Machine-learning estimates, not calculations

orthorhombic YGe₃(010)/trigonal AgScSe₂(101̄2) interface by surrogate r2SCAN+rVV10 (remark: this method failed a lab check: work of separation) → separation work 1.61 J/m^2
cubic Cu₃TaS₄(110)/orthorhombic BaAu₂P₄(001) interface by surrogate r2SCAN+rVV10 → separation work 0.89 J/m^2
orthorhombic Mo₂C(010)/rhombohedral SmSI(0001) interface by surrogate r2SCAN+rVV10 (remark: this method failed a lab check: work of separation) → separation work 0.89 J/m^2
rhombohedral PtCoO₂(112̄0)/cubic TaN(100) interface by surrogate r2SCAN+rVV10 → separation work 3.01 J/m^2
cubic NiAl(110)/tetragonal Ga₂AsP(100) [zincblende (110)] interface by surrogate r2SCAN+rVV10 (remark: this method failed a lab check: work of separation) → separation work 1.52 J/m^2
tetragonal LaCuOSe(101)/tetragonal CuGaS₂(110) interface by surrogate r2SCAN+rVV10 → separation work 0.57 J/m^2
Cmcm Fe3Al2Si4(010) on Pm-3m Sc3InN(110) by surrogate r2SCAN+rVV10 → separation work 2.85 J/m^2
I41md TaP(001) on Cmcm ScGe2(021) by surrogate r2SCAN+rVV10 → separation work 3.97 J/m^2
hexagonal CaAgAs(101̄0)/trigonal MgCl₂(0001) interface by surrogate r2SCAN+rVV10 → separation work 0.32 J/m^2
Pm-3m LaSn3(111) on P63/mmc V2AlC(0001) by surrogate r2SCAN+rVV10 → separation work 3.22 J/m^2
P63/mmc Mg(0001) on F-43m BP(111)B by surrogate r2SCAN+rVV10 (remark: this method failed a lab check: work of separation) → separation work 1.88 J/m^2
hexagonal TiB₂(101̄1)/cubic Pt(100) interface by surrogate r2SCAN+rVV10 → separation work 5.04 J/m^2
orthorhombic Fe₃Al₂Si₄(001)/rhombohedral LiPb(101̄1) interface by surrogate r2SCAN+rVV10 → separation work 1.81 J/m^2
cubic NdCd(111)/hexagonal MoP(101̄0) interface by surrogate r2SCAN+rVV10 → separation work 2.43 J/m^2
cubic FeNi₃(110)/tetragonal Ni₃P(110) interface by surrogate r2SCAN+rVV10 → separation work 3.47 J/m^2
tetragonal Ni₃P(101)/hexagonal Cd(0001) interface by surrogate r2SCAN+rVV10 → separation work 2.05 J/m^2